Calculated results with some random noise added

4H-SiC in P63mc, Ti_Si-V_C complex
functional: approximate HSE06
binding energy (positive if they attract) (Ti_Si(0) + v_C(+1) → Ti_Si–v_C(+1)): 1.64 eV

BeO in P63mc, N_O with a neighbouring V_O, q = -1, wurtzite
functional: approximate HSE06
remark: At the highest saddle the closed shell isn't the lowest electronic state
migration enthalpy (within the (0 0 1) plane): 5.36 eV

quartz-type GeO2, F_O-N_O pair
functional: approximate HSE06
remark: F_O–N_O(0) has rearranged away from the named sites
Fermi-level-dependent binding energy at the conduction band's bottom: 0.34 eV

monoclinic ZrO2 in P21/c, La in place of one Zr atom beside substitutional Ca on the Zr sublattice
functional: approximate HSE06
complex binding energy with E_F at the conduction band's bottom: 0.06 eV

monoclinic HfO2, vacancy on the Hf sublattice and Zr substituting for Hf on neighbouring sites
functional: approximate HSE06
remark: the host may rearrange around Zr_Hf–v_Hf(0); the host may rearrange around Zr_Hf–v_Hf(-1)
ε(0/-1) − E_V: 1.96 eV

zinc-blende AlAs, interstitially diffusing Si, q = +2
functional: approximate r2SCAN
remark: At the highest saddle the closed shell isn't the lowest electronic state
migration barrier (in all three dimensions): 1.12 eV

β-Ga2O3 in C2/m, Al on Ga's site next to Be on Ga's site
functional: approximate HSE06
binding energy in the neutral charge state: 0.13 eV

α-Al2O3, nearest-neighbor pair of Zr at an Al site and a N_O substitution
functional: approximate HSE06
pair binding energy at total charge +2: 0.48 eV

cubic diamond (C), Be_C-S_C pair
functional: approximate HSE06
complex binding energy, Be_C(-2) + S_C(+1) → Be_C–S_C(-1): 3.23 eV

Y3Al5O12 in Ia-3d, migration of interstitial magnesium, garnet, charge +2
functional: approximate r2SCAN
migration barrier (in all three dimensions): 0.94 eV

zinc-blende BAs, 1NN complex of As on the B sublattice with a single Si atom replacing B
functional: approximate HSE06
reaction energy gain for As_B(+1) + Si_B(+1) → As_B–Si_B(+2): -0.5 eV

silicon, extra, interstitial C atom beside a Sb_Si substitution
functional: approximate HSE06
energy gain upon Sb_Si(+1) + C_i(-1) + e⁻ → Sb_Si–C_i(-1): 0.53 eV